Compound & Symmetry & System & Theory & Remark & Result \\
\hline
amorphous As$_{0.31}$Sb$_{0.28}$Se$_{0.19}$S$_{0.22}$ & - & - & ML-r2SCAN+D3 & a learned potential made the glass & estimated bandgap energy with band tails omitted 1.44 eV \\
Zr9Co4Mo4Ir27W12 & C2/m & - & ML-r²SCAN & - & free-carrier plasma frequency 2.65 eV \\
orthorhombic CdTh$_5$Se$_4$ & Cmcm, No. 63 & (101) face & an ML model of the study of adsorption in HSE06 (starting from r2SCAN's structures) & - & ΔE$_{ads}$(OH) at the HSE06 level -1.83 eV \\
monolayer BiOI on RuAl(110) & - & - & ML-r2SCAN+rVV10 with HSE06 band edges & this method failed a lab check & n-type Schottky barrier -0.47 eV \\
tetragonal LaAl$_4$Co$_2$Ni$_{27}$Ge$_2$ & I4$_1$/amd, No. 141 & - & ML-PBEsol & - & shear modulus G 88 GPa \\
amorphous Y$_{0.56}$Sr$_{0.3}$Hf$_{0.14}$O$_{1.42}$ & - & - & ML-r²SCAN & a learned potential made the glass & ε(0) 16.8 \\
Hf2TiCu4N2O15 & Cm & (100) surface & ML-r2SCAN+U & - & IP 7.02 eV \\
monoclinic Sr$_4$CuAuO$_4$F$_2$ & P2$_1$/m, No. 11 & - & ML-r2SCAN, quasi-harmonic to first order & - & α$_V$/3 at 300 K (r2SCAN) 12.5 ×10⁻⁶ K⁻¹ \\
PbTe$_2$(101) (I4/mcm) covered by SrGeO$_3$(100), coincidence cell 2 & - & - & ML-r2SCAN+rVV10 with HSE06 band edges & - & VBO (SrGeO$_3$ − PbTe$_2$) -3.38 eV \\
amorphous In$_{0.66}$Se$_{0.34}$ & - & - & ML-r2SCAN+rVV10 & a learned potential made the glass & E$_{form}$ -0.29 eV atom⁻¹ \\
monoclinic dicalcium silicate (Ca$_2$SiO$_4$) & P2$_1$/c, No. 14 & Nd$_{\mathrm{Ca}}$ & ML-HSE06 & further charges may be stable; 4f levels left out & (0/-1) level relative to the valence band maximum 6.26 eV \\
hexagonal Sc$_3$As$_2$Te & P6$_3$/mmc, No. 194 & - & ML-r²SCAN & without LO-TO splitting & top zone-centre optical mode 289 cm^-1 \\
tetragonal ordered In$_{0.5}$Al$_{0.5}$ & P4/nmm, No. 129 & Al–In antisite pair, charge: 0 & ML-r2SCAN+rVV10 & - & defect formation energy E$_{form}$ of a closely spaced antisite pair 0.39 eV \\
tetragonal strontium polonide (SrPo) & P4$_2$/mnm, No. 136 & (110) face & ML-r²SCAN & - & surface energy per unit area 0.32 J m-2 \\
tetragonal Cu$_3$InO$_4$ & I$\bar{4}$2m, No. 121 & - & ML-r²SCAN & - & bulk resistivity at room temperature 62 μΩ·cm \\
monoclinic Hf$_{20}$Zr$_{12}$Ti$_3$Be & Pm, No. 6 & - & ML-r²SCAN & - & free-carrier plasma frequency 2.40 eV \\